Q: What does ML-r²SCAN+rVV10 give for IMnS (F-43m)?
A: The plasma frequency is 2.06 eV.

Q: What does ML-DFT (r2SCAN) give for CuMg2Pt4Si3 (P-4m2)?
A: The plasma frequency is 4.60 eV.

Task: estimate the ML-DFT (r2SCAN) result for Cu2Ga3La2 (Cmcm).
Answer: plasma frequency 2.74 eV

Task: estimate the ML-DFT (r2SCAN) result for ZrTc5Au4 (P4/mmm).
Answer: plasma frequency 4.86 eV

Task: estimate the ML-DFT (r2SCAN) result for Al5GaRh4 (P4/mmm).
Answer: plasma frequency 4.29 eV

Task: estimate the ML-DFT (r2SCAN) result for Al4Ge11Sr10 (C2/m).
Answer: plasma frequency 1.46 eV

Task: estimate the ML-DFT (r2SCAN) result for Fe3Pt2 (C2/m).
Answer: plasma frequency 5.47 eV

Task: estimate the ML-r²SCAN+rVV10, from the Fermi surface result for OsRu2WO8 (P1).
Answer: mean plasma energy ħω_p 1.25 eV

Q: What does ML-r²SCAN+rVV10 give for KPb31Se32 (Pm-3m)?
A: The plasma frequency is 1.48 eV.

Task: estimate the ML-DFT (r2SCAN) result for Ca2Pt2Sn (Immm).
Answer: plasma frequency 4.62 eV

Task: estimate the ML-DFT (r2SCAN) result for PdSi2Sr2 (C2/m).
Answer: plasma frequency 2.88 eV

Q: What does ML-DFT (r2SCAN) give for Ge6Pd6Tm (P6/mmm)?
A: The plasma frequency is 3.66 eV.

Task: estimate the ML-DFT (r2SCAN) result for Mg5Si4Zn (P-1).
Answer: plasma frequency 3.54 eV

Task: estimate the ML-DFT (r2SCAN) result for Ge2Si2Sr3 (Immm).
Answer: plasma frequency 3.35 eV

Q: What does ML-DFT (r2SCAN) give for GaMnPt2 (P4/mmm)?
A: The plasma frequency is 4.17 eV.

Task: estimate the ML-DFT (r2SCAN) result for InSc2Ti (Cmcm).
Answer: plasma frequency 1.64 eV

Q: What does ML-DFT (r2SCAN) give for Mn2Pt3Ta (Imma)?
A: The plasma frequency is 3.08 eV.

Q: What does ML-DFT (r2SCAN) give for N4RbTi3 (P21/c)?
A: The plasma frequency is 2.25 eV.

Q: What does ML-DFT (r2SCAN) give for CaInPt2Zn (Imm2)?
A: The plasma frequency is 5.57 eV.

Task: estimate the ML-DFT (r2SCAN) result for GaLaPd2Si (P4/nmm).
Answer: plasma frequency 4.50 eV

Q: What does ML-DFT (r2SCAN) give for Hf6N3OV2 (C2/m)?
A: The plasma frequency is 2.47 eV.

Q: What does ML-DFT (r2SCAN) give for CuPd7S8 (P-4)?
A: The plasma frequency is 1.20 eV.

Q: What does ML-DFT (r2SCAN) give for Al2Cu5Zn (P4/mmm)?
A: The plasma frequency is 8.46 eV.

Task: estimate the ML-DFT (r2SCAN) result for La5Mg3Al17 (I4mm).
Answer: plasma frequency 3.05 eV